Estimates for ideal, clean interfaces

Task: estimate the estimated r2SCAN+rVV10 result for Pm-3m TmMg(100) on P63/mmc Ti2AlN(0001).
Answer: work of separation 3.08 J/m²

Q: What does estimated r2SCAN+rVV10 give for Pt(111) on V2O5(001) (shcherbinaite structure) (remark: this method failed a lab check: a work of adhesion's change between two substrates)?
A: The work of separation is 0.7 J/m².

Q: What does estimated r2SCAN+rVV10 give for a film of monoclinic Ta6S(001) on FeB-type ZrGe(010)?
A: The work of separation is 4.08 J/m².

Q: What does estimated r2SCAN+rVV10 give for a film of cubic ScPt3(111) on MgCu2-type YPt2(111)?
A: The work of separation is 3.87 J/m².

Task: estimate the estimated r2SCAN+rVV10 result for a film of CsCl-type TiRe(100) on chalcopyrite CaGeN2(001) (remark: this method failed a lab check: work of separation).
Answer: work of separation 3.19 J/m²

Q: What does estimated r2SCAN+rVV10 give for a film of monoclinic NdSe2(10-2) on hexagonal SrAs(10-10)?
A: The work of separation is 1.22 J/m².

Q: What does estimated r2SCAN+rVV10 give for a film of TiAl3-type NbGa3(101) on wurtzite-stannite Cu2MgSiS4(010) (remark: this method failed a lab check: work of separation)?
A: The work of separation is 1.06 J/m².

Task: estimate the estimated r2SCAN+rVV10 result for a film of tetragonal HfSiS(001) on α-GaF3(01-12) (remark: this method failed a lab check: work of separation).
Answer: work of separation 0.77 J/m²